Estimates, from a fitted model

Each compound, then its ML-estimated bulk modulus [GPa]
silicon monofluoride, 22.3
Pnma LaCd0.95Co0.05O3, 127
FeNiSnZn, 125
Ca₀.₉Fe₀.₁S, 63
ClHg₆O₁₃Te₂Tm, 87
CoNb, 221
SbS3, 18.0
lutetium monoxide (Fm-3m), 171